the interface between Co(0001) and C-ended W2C(110) was studied in ML-r2SCAN+rVV10 (remark: this method failed a lab check), where its work of adhesion W_ad (at most 2γ_metal) equals 3.55 J/m^2.
the interface between Ru(0001) and SrO(110) was studied in ML-r2SCAN+rVV10 (remark: this method failed a lab check), where its work of adhesion W_ad (at most 2γ_metal) equals 1.40 J/m^2.
the interface between CuZn(110) and Ta2C(01−12) was studied in ML-r2SCAN+rVV10 (remark: this method failed a lab check), where its work of adhesion W_ad (at most 2γ_metal) equals 3.28 J/m^2.
Within ML-r2SCAN+rVV10, Pd(111) on V-ended V3Si(111) (A15 structure) (remark: this method failed a lab check) is found to have a work of adhesion W_ad (at most 2γ_metal) of 3.69 J/m^2.